A fitted model's guesses for materials that may not exist (not calculations)

crystal  space group  system  method  remark  result
Rh2SnV  Pmc21  -  ML-r2SCAN+rVV10  -  modulus of rigidity 69 GPa
ThGaLiCl6  P-31c  neutral Li monovacancy, Li-rich growth conditions  ML-r2SCAN+rVV10  -  E_form 4.10 eV
IrAl  P-6m2  (10-11)-oriented surface  ML-DFT-r2SCAN  -  surface formation energy 2.02 J/m2
LuBr3  Cmcm  (011) surface, from the bulk band edges  ML-DFT-HSE06  -  ionization energy 7.78 eV
RhAl2  I4/mmm  -  ML-DFT-r2SCAN  -  ρ(300 K) 9.1 μΩ-cm
MgNi3SnSe7  P21/m  -  ML-r2SCAN+rVV10  without LO-TO splitting  highest optical phonon frequency at Γ 284 cm-1
ZrNi on an AlSb(001) substrate  -  -  ML-r2SCAN with HSE06 band edges  this method failed a lab check  ΦBn 0.88 eV
TaBiCaO5  P2_1/c  -  ML-DFT-r2SCAN  -  formation energy from the elements -2.68 eV/atom
amorphous Al70B30 oxynitride with 50% N  -  -  ML-r2SCAN+rVV10  a learned potential made the glass  material density 2.84 g/cc
melt-quenched amorphous Hf-Y-O-N (cation ratio Hf:Y = 64:36, N/(N+O) = 0.51)  -  -  ML-r2SCAN+rVV10  a learned potential made the glass  per-atom formation energy -2.71 eV/atom
CuMn4SbTe3  Cm  (010) surface  ML-r2SCAN+rVV10  -  surface formation energy 0.59 J/m2
Ta4Bi5NaO18  Cm  (111)-oriented surface  ML-DFT-r2SCAN  -  surface formation energy 0.92 J/m2
crystalline WZrN2 on amorphous SiO2  -  -  ML-DFT-r2SCAN  a learned potential made the glass  unrelaxed work of separation 0.83 J/m2
BaCdO4  I4_1/a  -  ML-DFT-r2SCAN  -  estimated bandgap 2.20 eV
NpYTl2S4  P2/m  -  ML-r2SCAN+rVV10  -  electron effective mass 1.09 m₀
KNbO3/Ba0.5Pb0.5Hf0.25Ge0.75O3 on SrZr0.25Hf0.75O3(001)  -  -  an ML model of a dielectric-dependent hybrid + SOC  this method failed a lab check  conduction band step from KNbO3 to Ba0.5Pb0.5Hf0.25Ge0.75O3 0.54 eV
Ga3In5CaSe12  Pmn2_1  (230)-oriented surface, from the bulk band edges  ML-DFT-HSE06  -  ionization energy 5.81 eV
W2B on Ge(111)  -  -  ML-DFT-r2SCAN  -  interface energy E_int 1.92 J/m2
Al2O2Se  C2/c  (100)-oriented surface, from the bulk band edges  ML-DFT-HSE06  -  ionization energy 6.70 eV
Ni(100)/triclinic HfZrO4(001) [baddeleyite (001)]  -  -  ML-r2SCAN+rVV10 with HSE06 band edges  this method failed a lab check  ΦBn 1.51 eV
CuRh5Au6  Immm  -  ML-DFT-r2SCAN  -  estimated bandgap 0.00 eV
melt-quenched amorphous Si-Al-O-N (cation ratio Si:Al = 79:21, N/(N+O) = 0.48)  -  -  ML-DFT-r2SCAN  a learned potential made the glass  static dielectric constant 6.96
melt-quenched amorphous Si-La-Ta-O-N (cation ratio Si:La:Ta = 43:37:20, N/(N+O) = 0.33)  -  -  ML-DFT-HSE06  a learned potential made the glass  estimated band gap including tail states 3.90 eV
C10H8MnN6O4S2  P-1  -  ML-r2SCAN+rVV10  -  electron effective mass 4.7 m₀